Properties predicted by machine learning for materials that may not exist (not calculations)

Calculations on amorphous Nb2O5-GeO2 (46.2 mol% GeO2, balance Nb2O5) with ML-r2SCAN+rVV10 (remark: a learned potential made the glass) yield a Young's modulus of 59 GPa.
Calculations on amorphous Si53Al47 oxynitride with 12% N with ML-r2SCAN+rVV10 (remark: a learned potential made the glass) yield a Young's modulus of 115 GPa.
With ML-r2SCAN+rVV10, we obtain for amorphous Si79W12Mg5Ga4 oxide (remark: a learned potential made the glass) a Young's modulus of 58 GPa.
Calculations on amorphous Ta2O5-SnO2-Al2O3-SiO2 (30.3 mol% Ta2O5, 10.6 mol% Al2O3 and 7 mol% SiO2, balance SnO2) with ML-r2SCAN+rVV10 (remark: a learned potential made the glass) yield a Young's modulus of 109 GPa.
With ML-r2SCAN+rVV10, we obtain for amorphous Zr0.79Si0.11Al0.1O1.7N0.17 (remark: a learned potential made the glass) a Young's modulus of 136 GPa.
Calculations on amorphous BaO-ZrO2-HfO2 (36 mol% ZrO2 and 16 mol% HfO2, balance BaO) with ML-r2SCAN+rVV10 (remark: a learned potential made the glass) yield a Young's modulus of 68 GPa.
With ML-r2SCAN meta-GGA, we obtain for Fe53Co29Ta14P4 glass (remark: a learned potential made the glass; the modulus is about 15% above a fully relaxed glass's) a Young's modulus of 157 GPa.
Calculations on amorphous Si30Ge27Sb22Sn21 with ML-r2SCAN+rVV10 (remark: a learned potential made the glass) yield a Young's modulus of 59 GPa.
Calculations on amorphous Cu68Bi22Sb10 oxide with ML-r2SCAN+rVV10 (remark: a learned potential made the glass) yield a Young's modulus of 62 GPa.
Calculations on amorphous Si0.66C0.34 (2.174 g/cm3) with ML-r2SCAN+rVV10 (remark: a learned potential made the glass) yield a Young's modulus of 122 GPa.
With ML-r2SCAN+rVV10, we obtain for amorphous Se66Ge18Si16 (remark: a learned potential made the glass) a Young's modulus of 14.0 GPa.
With ML-r2SCAN+rVV10, we obtain for amorphous Al67Si22Zr11 oxide (remark: a learned potential made the glass) a Young's modulus of 129 GPa.
With ML-r2SCAN+rVV10, we obtain for amorphous Al2O3-ZrO2-HfO2 (44.9 mol% ZrO2 and 10.1 mol% HfO2, balance Al2O3) (remark: a learned potential made the glass) a Young's modulus of 150 GPa.
With ML-r2SCAN+rVV10, we obtain for amorphous HfO2-B2O3-GeO2-ZrO2 (14.3 mol% B2O3, 10.3 mol% GeO2 and 6.9 mol% ZrO2, balance HfO2) (remark: a learned potential made the glass) a Young's modulus of 119 GPa.
With ML-r2SCAN+rVV10, we obtain for amorphous Ga2O3-doped ZrO2 (3.6 mol% Ga2O3) (remark: a learned potential made the glass) a Young's modulus of 139 GPa.
Calculations on amorphous P0.52Al0.26Y0.13Zr0.09O1.88N0.12 with ML-r2SCAN+rVV10 (remark: a learned potential made the glass) yield a Young's modulus of 81 GPa.
With ML-r2SCAN meta-GGA, we obtain for Ca73Co24Zr3 glass (remark: a learned potential made the glass; the modulus is about 15% above a fully relaxed glass's) a Young's modulus of 22.2 GPa.
Calculations on amorphous Bi2O3-La2O3 (41 mol% La2O3, balance Bi2O3) with ML-r2SCAN+rVV10 (remark: a learned potential made the glass) yield a Young's modulus of 48.2 GPa.
Calculations on amorphous Si60Al29Ge11 oxide with ML-r2SCAN+rVV10 (remark: a learned potential made the glass) yield a Young's modulus of 73 GPa.
Calculations on Ni54Al36Ti10 glass with ML-r2SCAN meta-GGA (remark: a learned potential made the glass; the modulus is about 15% above a fully relaxed glass's) yield a Young's modulus of 132 GPa.
With ML-r2SCAN meta-GGA, we obtain for amorphous Ni71B21Ga8 (remark: a learned potential made the glass; the modulus is about 15% above a fully relaxed glass's) a Young's modulus of 130 GPa.
With ML-r2SCAN meta-GGA, we obtain for Fe80B14Ta6 glass (remark: a learned potential made the glass; the modulus is about 15% above a fully relaxed glass's) a Young's modulus of 162 GPa.
With ML-r2SCAN+rVV10, we obtain for amorphous Si0.73N0.27 (2.971 g/cm3) (remark: a learned potential made the glass) a Young's modulus of 191 GPa.
With ML-r2SCAN+rVV10, we obtain for amorphous Zr92Ti8 oxynitride with 7% N (remark: a learned potential made the glass) a Young's modulus of 142 GPa.
With ML-r2SCAN+rVV10, we obtain for amorphous SiO2-Y2O3-Al2O3-La2O3 (19.5 mol% Y2O3, 16.5 mol% Al2O3 and 14.3 mol% La2O3, balance SiO2) (remark: a learned potential made the glass) a Young's modulus of 93 GPa.
Calculations on amorphous Ti51B49 with ML-r2SCAN meta-GGA (remark: a learned potential made the glass; the modulus is about 15% above a fully relaxed glass's) yield a Young's modulus of 224 GPa.
With ML-r2SCAN+rVV10, we obtain for amorphous Nb2O5-doped ZrO2 (17.6 mol% Nb2O5) (remark: a learned potential made the glass) a Young's modulus of 121 GPa.
Calculations on amorphous Al2O3/WO3-doped ZnO (12.4 mol% Al2O3 and 10.1 mol% WO3) with ML-r2SCAN+rVV10 (remark: a learned potential made the glass) yield a Young's modulus of 92 GPa.
With ML-r2SCAN+rVV10, we obtain for amorphous Pt54Ca25Si21 oxide (remark: a learned potential made the glass) a Young's modulus of 71 GPa.
Calculations on amorphous B0.51Si0.49O1.23N0.35 with ML-r2SCAN+rVV10 (remark: a learned potential made the glass) yield a Young's modulus of 63 GPa.
Calculations on amorphous Ni80Ca6Zr14 with ML-r2SCAN meta-GGA (remark: a learned potential made the glass; the modulus is about 15% above a fully relaxed glass's) yield a Young's modulus of 105 GPa.
With ML-r2SCAN meta-GGA, we obtain for amorphous Ni38Al27B22Si13 (remark: a learned potential made the glass; the modulus is about 15% above a fully relaxed glass's) a Young's modulus of 159 GPa.